Output of a DFT surrogate for materials that may not exist (not first-principles results)

Calculations on monoclinic C18H20Si2 (space group P21/c) with ML-HSE yield an estimated band-gap energy of 4.71 eV.
With ML-G0W0 with spin-orbit coupling, we obtain for tetragonal Mg4Ag2ThTe8 (space group I-4) an estimated band-gap energy of 1.60 eV.
With ML-HSE, we obtain for orthorhombic Cd3Cu3Sb2PH3S15 (space group Pnma) an estimated band-gap energy of 1.46 eV.
Calculations on monoclinic K2CeS3 (space group C2/m) with ML-HSE yield an estimated band-gap energy of 2.44 eV.
With ML-HSE, we obtain for Bi2SnTiO6 (space group R3) an estimated band-gap energy of 2.46 eV.
With ML-HSE, we obtain for Tl3AgF6 (space group C2/m) an estimated band-gap energy of 3.11 eV.
Calculations on monoclinic In33Bi31O (space group Pm) with ML-HSE yield an estimated band-gap energy of 0.00 eV.
Calculations on orthorhombic Li2NiCl4 (space group Cmmm) with ML-HSE yield an estimated band-gap energy of 4.48 eV.
With ML-HSE, we obtain for orthorhombic HfV2Mo (space group Immm) an estimated band-gap energy of 0.00 eV.
With ML-HSE, we obtain for trigonal In3Si3Ge2SbAs12Pd3 (space group P3) an estimated band-gap energy of 0.07 eV.
With ML-HSE, we obtain for monoclinic Cu2Ta3NbO11 (space group Cc) an estimated band-gap energy of 2.62 eV.
With ML-HSE, we obtain for monoclinic Ba2Mn6MoP9O37 (space group P21/c) an estimated band-gap energy of 1.65 eV.
Calculations on monoclinic ZnHf(PO4)2 (space group C2/m) with ML-HSE yield an estimated band-gap energy of 6.00 eV.
Calculations on trigonal PbMgCoF6 (space group P-31c) with ML-HSE yield an estimated band-gap energy of 5.14 eV.
With ML-HSE, we obtain for orthorhombic Er3SbTe2 (space group Immm) (remark: 4f levels left out) an estimated band-gap energy of 0.00 eV.
Calculations on trigonal Na3AcV2O8 (space group P-3m1) with ML-HSE yield an estimated band-gap energy of 5.18 eV.
Calculations on K2CdGe (space group Cmcm) with ML-HSE yield an estimated band-gap energy of 0.36 eV.
With ML-HSE, we obtain for triclinic Ca3C3Se (space group P1) an estimated band-gap energy of 1.57 eV.
Calculations on tetragonal Mn2Nb2O7 (space group I-42d) with ML-HSE yield an estimated band-gap energy of 3.09 eV.
Calculations on rhombohedral Y3In3SnTe4S4 (space group R-3m) with ML-HSE yield an estimated band-gap energy of 0.60 eV.
Calculations on hexagonal TlYSe3 (space group P63cm) with ML-HSE yield an estimated band-gap energy of 0.84 eV.
Calculations on YAlNi2Br6F6 (space group P-1) with ML-HSE yield an estimated band-gap energy of 0.23 eV.
Calculations on trigonal Mg6Zn2Cu19Ru3Rh9 (space group P-3m1) with ML-HSE yield an estimated band-gap energy of 0.00 eV.
With ML-DD-RSH-CAM with spin-orbit coupling, we obtain for AgAuTeS3 (space group P21/c) an estimated band-gap energy of 1.78 eV.